C6H12BrCuYO5 (space group No. 9) was studied in ML-r²SCAN+rVV10, where its electron density of states mass equals 15.1 m_e.
Cs2LaNdO4 (space group No. 166) was studied in ML-r2SCAN, where its electron density of states mass equals 1.09 m_e.
YW2SbO9 (space group No. 15) was studied in ML-r2SCAN, where its electron density of states mass equals 3.2 m_e.
GaVO4 (space group No. 13) was studied in ML-r2SCAN, where its electron density of states mass equals 4.0 m_e.
Within ML-r2SCAN, Cs3Y3PuO8 (space group No. 166) is found to have an electron density of states mass of 4.6 m_e.
Na2MgSiS4 (space group No. 8) was studied in ML-r²SCAN+rVV10, where its electron density of states mass equals 0.44 m_e.
Within ML-r²SCAN+rVV10, Cs4LaY3Be4S12 (space group No. 59) is found to have an electron density of states mass of 0.81 m_e.
Within ML-r²SCAN+rVV10, Ga12H8NiN2O4 (space group No. 15) is found to have an electron density of states mass of 1.51 m_e.
Hf2Fe3As2 (space group No. 160) was studied in ML-r2SCAN, where its electron density of states mass equals 9.3 m_e.
Within ML-r2SCAN, In2W3O12 (space group Ia-3d) is found to have an electron density of states mass of 4.0 m_e.
CdNiP2O7 (space group No. 2) was studied in ML-r²SCAN+U, where its electron density of states mass equals 8.0 m_e.
Within ML-r²SCAN+U+rVV10, V3Ga6W2Br24Cl6 (space group No. 12) is found to have an electron density of states mass of 3.6 m_e.